According to ML-r2SCAN with HSE06 band edges, TiAl3 on Ge(001) (remark: this method failed a lab check) has an electron barrier height of 0.43 eV.

At the ML-r2SCAN with HSE06 band edges level, MoPt2Si3 on SiGe(110) (remark: this method failed a lab check) shows an electron barrier height of 0.84 eV.

At the ML-r2SCAN with HSE06 band edges level, the interface between Ni and 4H-SiC(000-1) (remark: this method failed a lab check) shows an electron barrier height of 1.30 eV.

According to ML-r2SCAN with HSE06 band edges, the interface between Sc5Si3 and 3C-SiC(110) (remark: this method failed a lab check) has an electron barrier height of 0.41 eV.

At the ML-r2SCAN with HSE06 band edges level, PtZn on CdSe(0001) (remark: this method failed a lab check) shows an electron barrier height of -0.04 eV.

At the ML-r2SCAN with HSE06 band edges level, the interface between NbCrN and AlGaN2(0001) (remark: this method failed a lab check) shows an electron barrier height of 1.41 eV.

According to ML-r2SCAN with HSE06 band edges, the interface between Sc3In and ZnO(10-10) (remark: this method failed a lab check) has an electron barrier height of -0.22 eV.

At the ML-r2SCAN with HSE06 band edges level, Nb5Te4 on GaN(000-1) (remark: this method failed a lab check) shows an electron barrier height of 1.10 eV.

At the ML-r2SCAN with HSE06 band edges level, the interface between ZrGa2 and Si(110), with interfacial S (remark: this method failed a lab check) shows an electron barrier height of 0.30 eV.

According to ML-r2SCAN with HSE06 band edges, Ta2Si on InGaAs2(001) (remark: this method failed a lab check) has an electron barrier height of -0.06 eV.

At the ML-r2SCAN with HSE06 band edges level, the interface between RhPb and 6H-SiC(0001) (remark: this method failed a lab check) shows an electron barrier height of 1.09 eV.

At the ML-r2SCAN with HSE06 band edges level, the interface between ScPd2Ga and In2AsP(001) (remark: this method failed a lab check) shows an electron barrier height of -0.21 eV.

At the ML-r2SCAN with HSE06 band edges level, Y2In on ZnO(000-1) (remark: this method failed a lab check) shows an electron barrier height of -0.05 eV.

At the ML-r2SCAN with HSE06 band edges level, the interface between Hf2Pd and InGaP2(001) (remark: this method failed a lab check) shows an electron barrier height of 0.70 eV.

According to ML-r2SCAN with HSE06 band edges, the interface between Be5Au and CdZnTe2(001) (remark: this method failed a lab check) has an electron barrier height of 0.56 eV.

At the ML-r2SCAN with HSE06 band edges level, the interface between LaTe and 4H-SiC(000-1) (remark: this method failed a lab check) shows an electron barrier height of 2.61 eV.